Surrogate-model predictions

Q: What does estimated r2SCAN+rVV10 give for P63/m Ti3Se4(10-10) on F-43m CuI(110) (remark: this method failed a lab check: work of separation)?
A: The work of separation (WoS) is 0.74 J m-2.

Q: What does estimated r2SCAN+rVV10 give for a film of Sr3SnO (110) [Pm-3m] on DyH2 (110) [Fm-3m]?
A: The work of separation (WoS) is 0.86 J m-2.

Q: What does estimated r2SCAN+rVV10 give for a film of VB2 (10-12) [P6/mmm] on VRh3 (100) [Pm-3m]?
A: The work of separation (WoS) is 5.17 J m-2.

Q: What does estimated r2SCAN+rVV10 give for a film of Pt (111) [Fm-3m] on ZnSb (010) [Pbca] (remark: this method failed a lab check: work of separation)?
A: The work of separation (WoS) is 2.64 J m-2.

Q: What does estimated r2SCAN+rVV10 give for P63/mmc Hf(10-10) on I4/mmm Ca4Sb2O(001) (remark: this method failed a lab check: work of separation)?
A: The work of separation (WoS) is 1.5 J m-2.

Q: What does estimated r2SCAN+rVV10 give for a film of CuAl2 (211) [I4/mcm] on Pd4Se (001) [P-42_1c]?
A: The work of separation (WoS) is 4.22 J m-2.

Q: What does estimated r2SCAN+rVV10 give for a film of YSb (100) [Fm-3m] on VN (100) [Fm-3m]?
A: The work of separation (WoS) is 1.05 J m-2.

Q: What does estimated r2SCAN+rVV10 give for a film of LaGa2 (10-11) [P6/mmm] on PbTe (111) [Fm-3m] (remark: this method failed a lab check: work of separation)?
A: The work of separation (WoS) is 0.92 J m-2.

Q: What does estimated r2SCAN+rVV10 give for a film of YP (100) [Fm-3m] on LuS (100) [Fm-3m]?
A: The work of separation (WoS) is 0.82 J m-2.

Task: estimate the estimated r2SCAN+rVV10 result for I41/amd Mo2N(001) on R32 Ni3Se2(10-11).
Answer: work of separation (WoS) 2.4 J m-2

Task: estimate the estimated r2SCAN+rVV10 result for a film of Pd3S (111) [Cmcm] on BiTi8O7 (010) [Cmmm].
Answer: work of separation (WoS) 2.66 J m-2

Q: What does estimated r2SCAN+rVV10 give for Fm-3m NiSi2(111) on Pm-3n V3Si(100)?
A: The work of separation (WoS) is 3.6 J m-2.

Q: What does estimated r2SCAN+rVV10 give for a film of V2AlC (0001) [P6_3/mmc] on CaPdF6 (11-20) [R-3] (remark: this method failed a lab check: work of separation)?
A: The work of separation (WoS) is 4.4 J m-2.

Q: What does estimated r2SCAN+rVV10 give for a film of TlInSe2 (100) [I4/mcm] on Na2PtO2 (011) [Immm]?
A: The work of separation (WoS) is 0.37 J m-2.

Task: estimate the estimated r2SCAN+rVV10 result for a film of Cu (100) [Fm-3m] on CoGe2 (111) [Cmce].
Answer: work of separation (WoS) 2.52 J m-2

Task: estimate the estimated r2SCAN+rVV10 result for a film of Ta2Se3 (10-1) [P2_1/m] on VP (10-10) [P6_3/mmc].
Answer: work of separation (WoS) 0.52 J m-2